The numbers that follow are not calculations or measurements: all are machine-learned estimates of what the specified method would give. Some random noise has been added.

Applied to an adsorbed B atom paired with one Se atom in place of a host S atom at nearest-neighbour distance in MoS2 monolayer, surrogate HSE06 gives the neutral complex binding energy as 0.53 eV.
Property: binding energy (positive if they attract) (between neutral defects); system: the Ga-S pair (GaGe–SGe) in zinc-blende GeSi (F-43m, cubic, ordered mixed crystal); surrogate HSE06 value: 1.5 eV.
As for the vanadium interstitial held at a vacant site bordered by three Ga in substitutional positions in diamond-cubic Ge (remark: all defects neutral), the interstitial trapping energy with surrogate HSE06 comes out at 2.1 eV.
What does surrogate r2SCAN give for the interface segregation energy (referenced to the dopant inside the semiconductor, negative if the best interface site attracts it) of one Mn atom in an interstitial position at the junction of AlO1.29N0.14 and Si(001) (remark: an idealized interface; a learned potential made the glass)? 0.1 eV.
The surrogate r2SCAN+rVV10 functional places the work of separation after relaxation for an overlayer of Ir(111) on ZrO2(111) (baddeleyite type) with 2.0 atoms of C per square nanometre at the buried interface (remark: this method failed a lab check: a work of adhesion's change between two substrates) at 1.29 J m⁻².
The entry for the vacancy-Ta pair (V_{N}–Ta_{i}) in wurtzite GaN records the surrogate HSE06 binding energy Eb for neutral defects (positive if bound) as 2.4 eV.
Q: What is the surrogate HSE06 E_b (neutral pair from neutral constituents, positive if bound) for a Sc_i-H_i pair in rutile SnO2? A: -0.1 eV.
